ML-PBEsol gives the MoPt$_{3}$Ge$_{4}$ (118) surface (Pnma) a workfunction of 4.8 eV.
ML-r²SCAN gives the LaGeSb$_{3}$ (100) surface (Pna2$_{1}$) a workfunction of 4.2 eV.
ML-r²SCAN predicts that Sc3Zn3Pt12Au (Pmmn) has an intraband plasma frequency of 3.3 eV.
ML-r²SCAN predicts that SrPaPO$_{6}$ (P-31c) has an average electron effective mass of 30 mₑ.
ML-r²SCAN gives BGa$_{2}$N$_{3}$ (P3$_{2}$21) a hole mass of 1.7 mₑ.
ML-r²SCAN gives Ga$_{2}$(AsO$_{4}$)Cl (C2/c) a hole mass of 4 mₑ.
ML-r²SCAN with HSE06 band edges gives a N$_{\mathrm{O}}$ center in La$_{3}$InO$_{6}$ (Cmc2$_{1}$) (remark: further charges may be stable) a (0/−) acceptor level above the valence band of 2.1 eV.
ML-r²SCAN gives ThCdSb$_{3}$Cl (P2$_{1}$) a static dielectric constant ε$_{0}$ of 21.
ML-r²SCAN gives non-crystalline Si$_{0.6}$La$_{0.3}$Mg$_{0.1}$O$_{1.75}$ (remark: a learned potential made the glass) an energy of formation (E$_{form}$) of -3.2 eV per atom.
ML-r²SCAN predicts that a single Sn ↔ Ti site swap in SnTi$_{2}$O$_{6}$ (R-3) (charge: 0) has a defect formation energy E$_{form}$ of a closely spaced antisite pair of 0.1 eV.
ML-HSE06+SOC predicts that the interface of In$_{0.6875}$Al$_{0.125}$Ga$_{0.1875}$P with Al$_{0.875}$Ga$_{0.125}$As$_{0.9375}$Sb$_{0.0625}$, strained to InAs (001) (remark: this method failed a lab check) has a valence band step from Al$_{0.875}$Ga$_{0.125}$As$_{0.9375}$Sb$_{0.0625}$ to In$_{0.6875}$Al$_{0.125}$Ga$_{0.1875}$P of -0.1 eV.
ML-r²SCAN gives TiCoNi (P6$_{3}$/mmc) an intraband plasma frequency of 3.1 eV.
ML-r²SCAN, quasi-harmonic to first order gives Sc$_{5}$Cu$_{2}$Ni$_{4}$Rh$_{4}$ (P6mm) a direction-averaged linear expansion coefficient α$_{L}$(300 K) computed with the r2SCAN functional of 11 ppm/°C.
ML-HSE06+SOC predicts that the interface of InAlAs (In content 50%) with In$_{0.0625}$Al$_{0.875}$Ga$_{0.0625}$Sb, strained to InP (001) (remark: this method failed a lab check) has a conduction band step from In$_{0.5}$Al$_{0.5}$As to In$_{0.0625}$Al$_{0.875}$Ga$_{0.0625}$Sb of 0.4 eV.
ML-r²SCAN+rVV10 gives non-crystalline Al$_{0.64}$Ti$_{0.21}$Hf$_{0.15}$O$_{1.68}$ (remark: a learned potential made the glass) an elastic modulus (E) of 153 GPa.
ML-r²SCAN with HSE06's shift gives non-crystalline P$_{0.43}$Y$_{0.39}$La$_{0.18}$O$_{x}$N$_{y}$ (N/(N+O) = 0.3) (remark: a learned potential made the glass; this method failed a lab check) an estimated Tauc bandgap E$_{g}$ of 4.5 eV.
ML-r²SCAN+U predicts that CsCeCr2O8 (C2/m) has an average electron effective mass of 2.1 mₑ.
ML-HSE06 predicts that Y$_{2}$Th$_{5}$Si$_{3}$Se$_{4}$S$_{2}$ (Immm) has an estimated electronic band gap of 0.0 eV.
ML-r²SCAN predicts that RbGa3P6O20 (C2221) has a formation energy from the elements of -2.4 eV per atom.
ML-r²SCAN predicts that non-crystalline Sn$_{0.66}$Zn$_{0.19}$Si$_{0.08}$Ga$_{0.07}$O$_{1.775}$ (remark: a learned potential made the glass) has an ε$_{s}$ of 14.
ML-HSE06 gives Lu3GaCu2Te2Se4 (P3m1) an estimated electronic band gap of 1.1 eV.
ML-r²SCAN with HSE06 band edges predicts that a ScGa contact on ZnO(0001) (remark: this method failed a lab check) has an n-type Schottky barrier of -0.6 eV.
ML-r²SCAN gives dilute-limit Sc incorporation in A15 W a heat of solution with respect to the pure elemental solute of 0.5 eV.
ML-r²SCAN+rVV10 gives CaGe$_{2}$PbS$_{4}$ (Fdd2) a hole mass of 0.29 mₑ.
ML-r²SCAN gives Pt3Pb on InGaP2(110) an interface energy of -0.6 J/m^2.
ML-r²SCAN+rVV10 gives monolayer SnO on Cr(110) an energy per unit area to separate the interface into unrelaxed slabs of 1.8 J/m^2.
an ML model of a dielectric-dependent hybrid+SOC predicts that the interface of β-(In$_{0.25}$Ga$_{0.75}$)$_{2}$O$_{3}$ with β-(Al$_{0.125}$Ga$_{0.875}$)$_{2}$O$_{3}$, strained to β-Al$_{1.25}$In$_{0.5}$Ga$_{0.25}$O$_{3}$ (010) (remark: this method failed a lab check) has a valence band step from β-Al$_{0.25}$Ga$_{1.75}$O$_{3}$ to β-In$_{0.5}$Ga$_{1.5}$O$_{3}$ of 0.0 eV.
ML-HSE06+SOC predicts that GaAs/In0.25Al0.75As0.875Sb0.125 on In0.875Ga0.125P(001) (remark: this method failed a lab check) has a valence band step from In$_{0.25}$Al$_{0.75}$As$_{0.875}$Sb$_{0.125}$ to GaAs of 0.3 eV.
ML-r²SCAN with HSE06 band edges gives a V$_{\mathrm{Si}}$ center in IrSiTe (P2$_{1}$/c) (remark: further charges may be stable) a (+/0) donor level above the valence band of 0.4 eV.
ML-PBE0 gives ordered SrZr$_{0.25}$Ti$_{0.75}$SiO$_{5}$ (P-1) (remark: without LO-TO splitting) an ω$_{max}$(Γ) of 1044 cm⁻¹.
ML-r²SCAN+U gives Sc2VFeO6 (R3) (at 300 K) an isotope-pure lattice thermal conductivity (LTC) of 8 W/mK.
ML-r²SCAN predicts that WSb$_{2}$ (Cm) has a r2SCAN plasma frequency of 1.7 eV.